Machine-learning estimates, not calculations

crystal  functional  remark  work of separation (WoS) [J/m2]
MgCu2 (111) (Fd-3m)/Ti3O (0001) (P-31c)  ML-estimated r2SCAN+rVV10  -  4.1
Ta (110) (Im-3m)/PrSF (001) (P4/nmm)  ML-estimated r2SCAN+rVV10  this method failed a lab check: work of separation  2.3
FeGa3 (001) (P42/mnm)/ZnTe (100) (F-43m)  ML-estimated r2SCAN+rVV10  -  1.3
P212121 Ag2GeO3(001) on P4/mbm KAlF4(001)  ML-estimated r2SCAN+rVV10  -  0.2
CoB (001) (Pnma)/BaTiF6 (01-12) (R-3m)  ML-estimated r2SCAN+rVV10  this method failed a lab check: work of separation  0.7
Cmcm V2B3(010) on P63/mmc Tm(0001)  ML-estimated r2SCAN+rVV10  -  3.6
Im-3m Fe(100) on P2/c YTaO4(001)  ML-estimated r2SCAN+rVV10  this method failed a lab check: work of separation  1.5
TaO2 (110) (P42/mnm)/Pt3Si (11-1) (C2/m)  ML-estimated r2SCAN+rVV10  -  1.7
MgAu (110) (Pm-3m)/FeNi3 (110) (Pm-3m)  ML-estimated r2SCAN+rVV10  -  2.8
Pm-3m LaCd(111) on I4/mmm In(001)  ML-estimated r2SCAN+rVV10  -  2.1
Pm-3m FeNi3(100) on Pnma TiSi(110)  ML-estimated r2SCAN+rVV10  -  4.4
Ga (100) (Cmce)/ScGe2 (010) (Cmcm)  ML-estimated r2SCAN+rVV10  -  1.9